monoclinic PbZrO₃ [P2/c, no. 13], (110) slab, from the bulk band edges | ML-r2SCAN meta-GGA | IP: 5.56 eV
HfZr3O8 [P1], (101) surface, from the bulk band edges | ML-r2SCAN meta-GGA | IP: 6.47 eV
monoclinic Np₂V₄P₂O₁₃ [C2/c, no. 15], (20-1) slab, from the bulk band edges | ML-r2SCAN+U | IP: 4.43 eV
monoclinic Na₂B₂SeS₃ [C2, no. 5], (30-1) slab, from the bulk band edges | ML-r2SCAN meta-GGA | IP: 5.48 eV
tetragonal BaGe₂ [P4/ncc, no. 130], (201) slab, from the bulk band edges | ML-HSE06 hybrid DFT | IP: 3.41 eV
orthorhombic Sn(OH)Br [Pnma, no. 62], (001) slab, from the bulk band edges | ML-HSE06 hybrid DFT | IP: 6.26 eV
K2NiH5 [P4/mmm], (100) surface, from the bulk band edges | ML-r2SCAN meta-GGA | IP: 2.74 eV
La3YPd4Se4 [Pnma], (001) surface, from the bulk band edges | ML-HSE06 hybrid DFT | IP: 3.89 eV
tetragonal MgCuSeF [P4/nmm, no. 129], (102) slab, from the bulk band edges | ML-r2SCAN meta-GGA | IP: 4.33 eV
Na2O3 [Fdd2], (010) surface, from the bulk band edges | ML-r2SCAN meta-GGA | IP: 4.12 eV
rhombohedral As₂Te₃ [R-3m, no. 166], (0001) slab, from the bulk band edges | ML-r2SCAN+rVV10 | IP: 4.77 eV
BaNH [P6/m], (10-10) surface, from the bulk band edges | ML-r2SCAN meta-GGA | IP: 2.42 eV
LiH2SeI [P21], (10-1) surface, from the bulk band edges | ML-r2SCAN meta-GGA | IP: 6.41 eV
Ruddlesden–Popper Ba₃Zr₂O₇, (210) slab, from the bulk band edges | ML-r2SCAN meta-GGA | IP: 4.45 eV
SrZr3O7 [P21/m], (100) surface, from the bulk band edges | ML-HSE06 hybrid DFT | IP: 5.87 eV
trigonal TiO₂ [P3₁21, no. 152], (01-11) slab, from the bulk band edges | ML-HSE06 hybrid DFT | IP: 9.26 eV